Estimates from a network trained on simulations for materials that may not exist.

When amorphous As63Al26La11 oxide is calculated with ML-r2SCAN (remark: a learned potential made the glass), the ΔEf is -2.4 eV atom⁻¹. When SeS glass (atomic ratio Se:S = 76:24) is calculated with ML-r2SCAN+D3 (remark: a learned potential made the glass), the ΔEf is 0.1 eV atom⁻¹. When GeSbTe glass (atomic ratio Ge:Sb:Te = 13:9:78) is calculated with ML-r2SCAN+D3 (remark: a learned potential made the glass), the ΔEf is 0.1 eV atom⁻¹. We ran ML-r2SCAN on Si–Y–O glass (29.4 at.% Si, 4.8 at.% Y and 65.9 at.% O) (remark: a learned potential made the glass) and found that its ΔEf is -3.0 eV atom⁻¹. We ran ML-r2SCAN on Al–La–Si–O glass (18.9 at.% Al, 12.7 at.% La, 6.9 at.% Si and 61.4 at.% O) (remark: a learned potential made the glass) and found that its ΔEf is -3.3 eV atom⁻¹. We ran ML-r2SCAN on Mg–Si–Al–O glass (22.1 at.% Mg, 13.7 at.% Si, 5.8 at.% Al and 58.3 at.% O) (remark: a learned potential made the glass) and found that its ΔEf is -3.0 eV atom⁻¹. When Si–Ta–Mg–O glass (21.8 at.% Si, 6.8 at.% Ta, 5.4 at.% Mg and 66 at.% O) is calculated with ML-r2SCAN (remark: a learned potential made the glass), the ΔEf is -2.9 eV atom⁻¹. We ran ML-r2SCAN on Al–Si–Y–O–N glass (22.8 at.% Al, 15.8 at.% Si, 2.9 at.% Y, 35.1 at.% O and 23.4 at.% N) (remark: a learned potential made the glass) and found that its ΔEf is -2.3 eV atom⁻¹. We ran ML-r2SCAN+D3 on SiSbSeS glass (atomic ratio Si:Sb:Se:S = 19:16:33:32) (remark: a learned potential made the glass) and found that its ΔEf is -0.4 eV atom⁻¹. When Ta–Si–Ti–O–N glass (16.2 at.% Ta, 13 at.% Si, 2.5 at.% Ti, 62.2 at.% O and 6.2 at.% N) is calculated with ML-r2SCAN (remark: a learned potential made the glass), the ΔEf is -2.7 eV atom⁻¹. We ran ML-r2SCAN on amorphous Te65Sr27Ta8 oxynitride with 23% N (remark: a learned potential made the glass) and found that its ΔEf is -1.7 eV atom⁻¹. We ran ML-r2SCAN+D3 on amorphous Ga12Sb3Te85 (remark: a learned potential made the glass) and found that its ΔEf is 0.0 eV atom⁻¹. We ran ML-r2SCAN+D3 on SiAsTeSe glass (atomic ratio Si:As:Te:Se = 3:15:9:73) (remark: a learned potential made the glass) and found that its ΔEf is 0.0 eV atom⁻¹. When AsTeS glass (atomic ratio As:Te:S = 22:15:63) is calculated with ML-r2SCAN+D3 (remark: a learned potential made the glass), the ΔEf is 0.0 eV atom⁻¹. We ran ML-r2SCAN on amorphous Si60Al32Sc8 oxide (remark: a learned potential made the glass) and found that its ΔEf is -3.0 eV atom⁻¹. When amorphous Ge11Te8Ga6Se75 is calculated with ML-r2SCAN+D3 (remark: a learned potential made the glass), the ΔEf is -0.1 eV atom⁻¹. When Ta–La–Al–O glass (16.9 at.% Ta, 10.6 at.% La, 5.6 at.% Al and 66.8 at.% O) is calculated with ML-r2SCAN (remark: a learned potential made the glass), the ΔEf is -3.2 eV atom⁻¹. When amorphous Ta40Ca38S22 oxynitride with 23% N is calculated with ML-r2SCAN (remark: a learned potential made the glass), the ΔEf is -2.5 eV atom⁻¹. We ran ML-r2SCAN+D3 on GeSiAsSe glass (atomic ratio Ge:Si:As:Se = 10:12:28:50) (remark: a learned potential made the glass) and found that its ΔEf is -0.1 eV atom⁻¹. When Si–Ta–Ti–O glass (20.6 at.% Si, 6.8 at.% Ta, 4.8 at.% Ti and 67.8 at.% O) is calculated with ML-r2SCAN (remark: a learned potential made the glass), the ΔEf is -2.9 eV atom⁻¹. When amorphous La60As36Y4 oxide is calculated with ML-r2SCAN (remark: a learned potential made the glass), the ΔEf is -3.1 eV atom⁻¹. When amorphous Si44Y29Mg20Ta7 oxide is calculated with ML-r2SCAN (remark: a learned potential made the glass), the ΔEf is -3.2 eV atom⁻¹. When GeSiSeS glass (atomic ratio Ge:Si:Se:S = 38:9:20:33) is calculated with ML-r2SCAN+D3 (remark: a learned potential made the glass), the ΔEf is -0.2 eV atom⁻¹. When amorphous Si75Al13La12 oxynitride with 26% N is calculated with ML-r2SCAN (remark: a learned potential made the glass), the ΔEf is -2.5 eV atom⁻¹.